ML-r²SCAN gives CaTa2Al4 (I4/mmm) a bulk modulus of 111 GPa.